# Estimates from a network trained on simulations for known or invented materials (not simulated directly)

ML-r²SCAN shifted to the HSE06 gap gives Sc<sub>8</sub>Cu<sub>7</sub>SrO<sub>20</sub> in P1 an α<sub>direct</sub> at λ = 589 nm of 0.0 per μm.
ML-r²SCAN+rVV10 shifted to the HSE06 gap predicts that Ba₃AsBr₂Cl in P4/mmm, No. 123 has an α<sub>direct</sub> at λ = 589 nm of 4.5 per μm.
ML-r²SCAN shifted to the HSE06 gap gives BaUF<sub>6</sub> in P1 an α<sub>direct</sub> at λ = 589 nm of 0.0 per μm.
ML-r²SCAN+rVV10 shifted to the HSE06 gap predicts that C<sub>16</sub>H<sub>12</sub>ClNOS in P-1 has an α<sub>direct</sub> at λ = 589 nm of 0.0 per μm.
ML-r²SCAN shifted to the HSE06 gap predicts that Cs<sub>8</sub>Ce<sub>6</sub>Ti<sub>2</sub>S<sub>9</sub>O<sub>27</sub> in P-1 has an α<sub>direct</sub> at λ = 589 nm of 0.0 per μm.
ML-r²SCAN+U+rVV10 shifted to the HSE06 gap gives SnGe<sub>2</sub>O<sub>5</sub> in P-1 an α<sub>direct</sub> at λ = 589 nm of 0.0 per μm.
ML-r²SCAN shifted to the HSE06 gap predicts that BaBeY<sub>4</sub>Cu<sub>2</sub>O<sub>10</sub> in P2<sub>1</sub> has an α<sub>direct</sub> at λ = 589 nm of 0.0 per μm.
ML-r²SCAN+U shifted to the HSE06 gap gives Sr<sub>2</sub>UZrO<sub>6</sub> in C2/m an α<sub>direct</sub> at λ = 589 nm of 0.0 per μm.
ML-r²SCAN shifted to the HSE06 gap predicts that SrYMnS<sub>4</sub> in P-1 has an α<sub>direct</sub> at λ = 589 nm of 7.2 per μm.
ML-r²SCAN shifted to the HSE06 gap predicts that Pr<sub>2</sub>MoW<sub>4</sub>S<sub>14</sub> in P-1 has an α<sub>direct</sub> at λ = 589 nm of 5.8 per μm.
ML-r²SCAN shifted to the HSE06 gap gives Al2MoO5 in P2/c an α<sub>direct</sub> at λ = 589 nm of 3.8 per μm.
ML-r²SCAN+rVV10 shifted to the HSE06 gap predicts that ZnGaLuSe<sub>4</sub> in I-4 has an α<sub>direct</sub> at λ = 589 nm of 0.0 per μm.
ML-r²SCAN shifted to the HSE06 gap predicts that Na<sub>2</sub>TaNbN<sub>4</sub> in I-4 has an α<sub>direct</sub> at λ = 589 nm of 0.0 per μm.
ML-r²SCAN+rVV10 shifted to the HSE06 gap predicts that CuP4S3Cl in P21/c has an α<sub>direct</sub> at λ = 589 nm of 0.0 per μm.
ML-r²SCAN shifted to the HSE06 gap predicts that La3Ce3SeS2O6 in P1 has an α<sub>direct</sub> at λ = 589 nm of 0.0 per μm.
ML-r²SCAN+rVV10 shifted to the HSE06 gap gives C<sub>14</sub>H<sub>14</sub>N<sub>12</sub>O<sub>6</sub>Cd in P-1 an α<sub>direct</sub> at λ = 589 nm of 0.0 per μm.
ML-r²SCAN+rVV10 shifted to the HSE06 gap predicts that Na<sub>2</sub>KCl<sub>3</sub> in Pmc2<sub>1</sub> has an α<sub>direct</sub> at λ = 589 nm of 0.0 per μm.
ML-r²SCAN+rVV10 shifted to the HSE06 gap predicts that CsInZn<sub>2</sub>Cl<sub>8</sub> in R-3 has an α<sub>direct</sub> at λ = 589 nm of 0.0 per μm.
ML-r²SCAN+rVV10 shifted to the HSE06 gap predicts that RuBr<sub>3</sub>I in Cmcm has an α<sub>direct</sub> at λ = 589 nm of 24.7 per μm.
ML-r²SCAN+U shifted to the HSE06 gap predicts that Co<sub>3</sub>Pt<sub>4</sub>O<sub>8</sub>Cl<sub>6</sub> in P-3 has an α<sub>direct</sub> at λ = 589 nm of 0.0 per μm.
ML-r²SCAN+rVV10 shifted to the HSE06 gap predicts that Sr3AlAs3 in Cmce has an α<sub>direct</sub> at λ = 589 nm of 3.9 per μm.
ML-r²SCAN+U shifted to the HSE06 gap gives NiCd2PtO6 in P1 an α<sub>direct</sub> at λ = 589 nm of 35.7 per μm.
ML-r²SCAN+rVV10 shifted to the HSE06 gap gives K<sub>2</sub>CeBeSe<sub>4</sub> in P2/m an α<sub>direct</sub> at λ = 589 nm of 4.1 per μm.
ML-r²SCAN+U shifted to the HSE06 gap predicts that Y<sub>5</sub>Mo<sub>2</sub>O<sub>12</sub> in C2/m has an α<sub>direct</sub> at λ = 589 nm of 0.9 per μm.
ML-r²SCAN+rVV10 shifted to the HSE06 gap predicts that K<sub>3</sub>Re<sub>2</sub>OBr<sub>10</sub> in I422 has an α<sub>direct</sub> at λ = 589 nm of 4.7 per μm.
ML-r²SCAN+rVV10 shifted to the HSE06 gap gives Sb<sub>4</sub>Te<sub>2</sub>H<sub>14</sub>C<sub>17</sub>S in P-1 an α<sub>direct</sub> at λ = 589 nm of 1.2 per μm.
ML-r²SCAN+rVV10 shifted to the HSE06 gap gives CeGaTe<sub>3</sub> in Ama2 an α<sub>direct</sub> at λ = 589 nm of 3.1 per μm.
ML-r²SCAN+rVV10 shifted to the HSE06 gap gives RhSbSe3 in P21/m an α<sub>direct</sub> at λ = 589 nm of 43.5 per μm.
ML-r²SCAN shifted to the HSE06 gap gives CaGdCuSe<sub>2</sub>S in P6<sub>3</sub>/m an α<sub>direct</sub> at λ = 589 nm of 0.3 per μm.
ML-r²SCAN+rVV10 shifted to the HSE06 gap predicts that Cs<sub>3</sub>Rb<sub>3</sub>CdBr<sub>8</sub> in R-3m has an α<sub>direct</sub> at λ = 589 nm of 0.0 per μm.
ML-r²SCAN shifted to the HSE06 gap predicts that Mg<sub>2</sub>AlInAg<sub>2</sub>F<sub>12</sub> in Pbam has an α<sub>direct</sub> at λ = 589 nm of 0.0 per μm.
ML-r²SCAN+rVV10 shifted to the HSE06 gap predicts that HfHBr<sub>3</sub> in Ima2 has an α<sub>direct</sub> at λ = 589 nm of 0.0 per μm.